Approximate values: calculated results with some random noise added.

We report the approximate r2SCAN (Ansatz, on VASP's structure) segregation energy relative to the bulk for Se_Si at the a-Ti$_{0.50}$Si$_{0.50}$/Si contact (sample 13, plane 1, site 2, neighbours: 2 Ti, 3 Si) as about -1.46 eV.
With exchange and correlation described by approximate HSE06 + spin-orbit coupling, the segregation energy relative to the bulk for sample 3 of the Si$_{0.5}$Ge$_{0.5}$/amorphous Ti$_{0.62}$(Si,Ge)0.38 junction with Si replaced by Sn at site 1 of plane 1 (neighbour shell of 3 Ti, 2 Ge and 1 Si) is -0.06 eV.
If you need the segregation energy relative to the bulk for B_Si at the a-Co$_{0.50}$Si$_{0.50}$/Si contact (sample 4, plane 1, site 3, neighbours: 3 Co, 2 Si), approximate HSE06 (VASP, unrelaxed, k points: 2) gives -0.85 eV.
Approximate HSE06 + spin-orbit coupling | B substituting for Si in plane 3 (site 3, 4 Si neighbors) at the a-Ti$_{0.50}$Si$_{0.50}$/Si interface, sample 6 | segregation energy relative to the bulk | about -0.6 eV
For Se_Si at the a-Ti$_{0.50}$Si$_{0.50}$/Si contact (sample 23, plane 1, site 3, neighbours: 3 Ti, 3 Si), we find the approximate r2SCAN (VASP, relaxed) segregation energy relative to the bulk to be -2.3 eV.
